# Surrogate-model predictions for known or invented materials (not simulated directly)

ML-DFT (r2SCAN) run on Ni2Rh3Pt8 (P-1) finished: mean ε2 over 800–2500 nm (interband only, no Drude term) = 79.8
ML-DFT (r2SCAN) run on CaMoAs2 (R-3m) finished: mean ε2 over 800–2500 nm (interband only, no Drude term) = 22.9